Rough figures, taken from calculations and perturbed at random

| compound | symmetry | case | method | remark | result |
|---|---|---|---|---|---|
| monoclinic zirconium oxide | P21/c | hydrogen–aluminum defect pair (H(i)–Al(Zr)) | approximate DFT-HSE06 | - | binding energy (positive if they attract) (Al_Zr(-1) + H_i(+1) → Al_Zr–H_i(0)) 0.57 eV |
| wurtzite aluminium nitride | P63mc | titanium–oxygen defect pair (TiAl–ON) | approximate DFT-HSE06 | - | binding energy (positive if they attract) (O_N(+1) + Ti_Al(-1) → O_N–Ti_Al(0)) 1.24 eV |
| alpha-quartz silicon dioxide | - | sulfur–germanium defect pair (SO–GeSi) | approximate DFT-HSE06 | Ge_Si–S_O(+3) may not be converged; the host may rearrange around Ge_Si–S_O(+3); S_O(+2) may not be converged; the host may rearrange around S_O(+2) | binding energy (positive if they attract) (Ge_Si(0) + S_O(+2) + h⁺ → Ge_Si–S_O(+3)) 1.52 eV |
| wurtzite gallium(III) nitride | P63mc | fluorine–calcium defect pair (F(i)–Ca(Ga)) | approximate DFT-HSE06 | Ca_Ga–F_i can rearrange into a lower defect; F_i can rearrange into a lower defect | binding energy (positive if they attract) (Ca_Ga(-1) + F_i(0) → Ca_Ga–F_i(-1)) 0.94 eV |
| monoclinic hafnium dioxide | - | tantalum–magnesium defect pair (TaHf–MgHf) | approximate DFT-HSE06 | - | binding energy (positive if they attract) (Mg_Hf(-2) + Ta_Hf(0) → Mg_Hf–Ta_Hf(-2)) 0.22 eV |
| diamond cubic elemental silicon | Fd-3m | sodium–tin defect pair (Na(i)–Sn(Si)) | approximate DFT-HSE06 | - | binding energy (positive if they attract) (Fermi level at the valence band's top) 0.16 eV |
| 2H-molybdenum(IV) sulfide | P63/mmc | sulfur–molybdenum divacancy (VS–VMo) | approximate DFT-HSE06 | a lower state of v_Mo–v_S(-1) may be missing | binding energy (positive if they attract) (v_Mo(-1) + v_S(0) → v_Mo–v_S(-1)) 2.25 eV |
| diamond-cubic Ge | Fd-3m | C on Ge's site next to interstitial Li | approximate DFT-HSE06 | - | binding energy (positive if they attract) (Fermi level at the valence band's top) 0.25 eV |
| HfZrO4 | Pc | Mg on Hf's site next to Sr on Hf's site, an ordered alloy | approximate DFT-HSE06 | the host may rearrange around Mg_Hf–Sr_Hf(+1); the host may rearrange around Mg_Hf(+1); a lower state of Mg_Hf(+1) may be missing | binding energy (positive if they attract) (Mg_Hf(+1) + Sr_Hf(0) → Mg_Hf–Sr_Hf(+1)) 1.24 eV |
| ZB gallium(III) arsenide | - | zinc–silicon defect pair (ZnGa–SiAs) | approximate DFT-HSE06 | - | binding energy (positive if they attract) (Si_As(-1) + Zn_Ga(-1) + 2 h⁺ → Si_As–Zn_Ga(0)) 0.1 eV |
| indium gallium zinc oxide (InGaZnO4) | P2/m | vacancy–silicon defect pair (VIn–SiGa), alloy in an ordered configuration | approximate DFT-HSE06 | Si_Ga–v_In(+2) can rearrange into a lower defect; the host may rearrange around Si_Ga–v_In(+2); a lower state of Si_Ga–v_In(+2) may be missing; Si_Ga–v_In can rearrange into a lower defect; the host may rearrange around v_In(0) | binding energy (positive if they attract) (Fermi level at the valence band's top) 1.13 eV |
| 4H-carborundum | - | vacancy–silicon defect pair (VC–SiC) | approximate DFT-HSE06 | Si_C–v_C(-2) can rearrange into a lower defect; Si_C–v_C can rearrange into a lower defect | binding energy (positive if they attract) (Fermi level at the conduction band's bottom) 1.12 eV |